monoclinic K2Cr4CO15 (No. 13) by ML-DFT-r2SCAN → electronic permittivity by r2SCAN 3.13
orthorhombic CaCrO4 (No. 63) by ML-HSE06, on the structure from r2SCAN+U → electronic permittivity 3.22
tetragonal NiGaF5 (No. 122) by ML-r2SCAN+U and HSE06 → electronic permittivity 2.23
trigonal Mg2Si3O8 (No. 157) by ML-r2SCANh → electronic permittivity 2.75
rhombohedral Li2Ta4O11 (No. 167) by ML-DFT-r2SCAN → electronic permittivity by r2SCAN 4.82
MnSnS4 (Pnnm) by ML-DFT-HSE06 → electronic permittivity 9.7
LuAsTe4 (P21/c) by ML-DFT-HSE06 → electronic permittivity 11.5
monoclinic K2Sb4S7 (No. 15) by ML-DFT-r2SCAN → electronic permittivity by r2SCAN 6.61
orthorhombic In2LiCl3 (No. 62) by ML-r2SCAN and r2SCAN+rVV10 → electronic permittivity 4.67
triclinic LiAlSiTe4 (No. 1) by ML-r2SCAN+rVV10 and HSE06 → electronic permittivity 6.69
monoclinic Al(SeO4)F (No. 15) by ML-DFT-HSE06 → electronic permittivity 2.57
La4CeCuNiO10 (P4/mmm) by ML-DFT-HSE06 → electronic permittivity 4.80